Machine-learning estimates, not calculations

* RuAl(110)/TaGe2(10-10) junction: ML-r²SCAN+rVV10 work of separation 3.46 J/m²